RbIn2SbS2 (space group I-4m2), (100) facet
functional: ML-DFT (r2SCAN)
surface formation energy: 0.33 J/m2